These calculated values have been blurred a little, so none is exact.

Checked the approximate HSE06 hybrid DFT binding energy E_b for neutral defects (energy cost of separating the pair) for a Li-on-Zn substitution neighboring a Se vacancy defect in zinc-blende ZnSe (F4̄3m) and got about 1.60 eV.
The approximate HSE06 hybrid DFT prediction for the binding energy E_b for neutral defects (energy cost of separating the pair) of a Li-on-Zn substitution neighboring H in an interstitial position in indium gallium zinc oxide (InGaZnO₄) (P2/m, modeled as an ordered alloy) is 3.27 eV.
In the case of a Ca-on-Zr substitution neighboring an O vacancy defect in monoclinic zirconium(IV) oxide (P2₁/c) (remark: the host may rearrange around Ca_Zr(0)), the binding energy E_b for neutral defects (energy cost of separating the pair) from approximate HSE06 hybrid DFT is about 6.75 eV.
The approximate HSE06 hybrid DFT result for the binding energy E_b for neutral defects (energy cost of separating the pair) of Cl on O's site next to N on O's site in β-Ga2O3 (C2/m) is about 2.4 eV.
Note on a C-on-O substitution neighboring a Mg-on-Si substitution in α-quartz silicon(IV) oxide (P3₂21) (remark: the host may rearrange around Mg_Si(0)): binding energy E_b for neutral defects (energy cost of separating the pair) with approximate HSE06 hybrid DFT is 4.8 eV.
For the binding energy E_b for neutral defects (energy cost of separating the pair) of a Li-on-Mg substitution neighboring a Na-on-Mg substitution in periclase (magnesium monoxide), approximate HSE06 hybrid DFT yields about 0.70 eV.
For a system consisting of a Mn-on-Ga substitution neighboring interstitial N in hexagonal gallium mononitride, the approximate HSE06 hybrid DFT binding energy E_b for neutral defects (energy cost of separating the pair) is 1.90 eV.
When a Ga antisite on the As site neighboring an O-on-As substitution in cubic gallium monoarsenide is treated with approximate HSE06 hybrid DFT, the binding energy E_b for neutral defects (energy cost of separating the pair) is 1.6 eV.
For an oxygen divacancy in zirconium(IV) silicate (ZrSiO₄) (I4₁/amd), the binding energy E_b for neutral defects (energy cost of separating the pair) at the approximate HSE06 hybrid DFT level of theory is about 0.12 eV.
